Estimated by a model fitted to DFT

Calculations on P4/mmm NbRu(111) on Fm-3m Mg2Si(111) with ML-estimated r2SCAN+rVV10 (remark: this method failed a lab check: work of separation) yield a work of separation of 3.39 J/m^2.
Calculations on MgPd(100) covered by NdMg2(111) with ML-estimated r2SCAN+rVV10 yield a work of separation of 2.87 J/m^2.
With ML-estimated r2SCAN+rVV10, we obtain for Tm(0001) covered by TiRu(111) a work of separation of 4.03 J/m^2.
Calculations on Ta2C(0001) covered by Sm(0001) with ML-estimated r2SCAN+rVV10 yield a work of separation of 3.4 J/m^2.
With ML-estimated r2SCAN+rVV10, we obtain for Pm-3m RuAl(100) on Pm-3m Ti3AlC(100) a work of separation of 7.22 J/m^2.
With ML-estimated r2SCAN+rVV10, we obtain for trigonal Pr2O3(0001) covered by InGaO3(0001) a work of separation of 1.37 J/m^2.
Calculations on SnO2(101) covered by Cr(110) with ML-estimated r2SCAN+rVV10 (remark: this method failed a lab check: work of separation) yield a work of separation of 4.2 J/m^2.
With ML-estimated r2SCAN+rVV10, we obtain for CuPd(110) deposited on N-terminated Ta2N(−12−11) (ε-Fe2N structure) (remark: this method has passed no lab check, and failed one on pairs that react) a work of separation of 3.37 J/m^2.
Calculations on NiO(100) covered by In2Ge2O7(110) with ML-estimated r2SCAN+rVV10 yield a work of separation of 0.99 J/m^2.
With ML-estimated r2SCAN+rVV10, we obtain for orthorhombic CaSnO3(100) covered by CoAl(110) (remark: this method failed a lab check: work of separation) a work of separation of 2.44 J/m^2.
With ML-estimated r2SCAN+rVV10, we obtain for cubic ZnS(110) covered by BaAg2(112) (remark: this method failed a lab check: work of separation) a work of separation of 0.83 J/m^2.
With ML-estimated r2SCAN+rVV10, we obtain for Sr(111) deposited on NbO(110) (niobium monoxide structure) (remark: this method has passed no lab check, and failed one on pairs that react) a work of separation of 1.88 J/m^2.
Calculations on VFeSb(110) covered by BaSnO3(110) with ML-estimated r2SCAN+rVV10 yield a work of separation of 2.47 J/m^2.
With ML-estimated r2SCAN+rVV10, we obtain for Ca2PI(0001) covered by TiCoSb(110) a work of separation of 0.62 J/m^2.
Calculations on P6/mmm FeSn(10-10) on Pm-3m PrCd(100) with ML-estimated r2SCAN+rVV10 yield a work of separation of 2.74 J/m^2.
With ML-estimated r2SCAN+rVV10, we obtain for ThP(100) covered by Ti2N(210) a work of separation of 2.35 J/m^2.